Values estimated by a neural network for known or invented materials:

TaRuRh2 [P4/mmm, No. 123]; ML-r²SCAN; ε2^inter(5 eV) 10.7
Y2MgNi2 [Immm, No. 71]; ML-r²SCAN; ε2^inter(5 eV) 4.43
Ba3In8Bi3 [Immm]; ML-r²SCAN+rVV10; ε2^inter(5 eV) 4.21
PdPtV2 [P-3m1, No. 164]; ML-r²SCAN; ε2^inter(5 eV) 8.9
Hf5Ru4Pd [P4/mmm, No. 123]; ML-r²SCAN; ε2^inter(5 eV) 13.6
Ni4Zn3 [R-3, No. 148]; ML-r²SCAN; ε2^inter(5 eV) 8.31
CaPd2P4 [Fddd, No. 70]; ML-r²SCAN; ε2^inter(5 eV) 8.02
Pd4AuZn5 [P4/mmm]; ML-r²SCAN; ε2^inter(5 eV) 5.88